# Machine-learning estimates for real and hypothetical materials (not first-principles results)

With ML-r²SCAN, we obtain for La₂AlGa₅CuNi₂ in I4mm a largest spin magnetic moment in an atom-centered sphere of 0.36 μB.

With ML-r²SCAN, we obtain for Y₃NiB₇ in Cmcm a largest spin magnetic moment in an atom-centered sphere of 0.37 μB.

Calculations on Cu₃Au₂Ba₃ in Pmmm with ML-r²SCAN yield a largest spin magnetic moment in an atom-centered sphere of 0.15 μB.

Calculations on NiPuF₆ in Fm-3m with ML-r²SCAN yield a largest spin magnetic moment in an atom-centered sphere of 3.26 μB.

With ML-r²SCAN, we obtain for CuFeCo4Te8 in F-43m a largest spin magnetic moment in an atom-centered sphere of 3.26 μB.

With ML-r²SCAN, we obtain for Sc₃Fe₂Ga₄ in C2/m a largest spin magnetic moment in an atom-centered sphere of 2.58 μB.

Calculations on Hf2Ti4Fe3Si3 in P4/mmm with ML-r²SCAN yield a largest spin magnetic moment in an atom-centered sphere of 1.45 μB.

Calculations on TiV2O7 in P-1 with ML-r2SCAN+U yield a largest spin magnetic moment in an atom-centered sphere of 0.85 μB.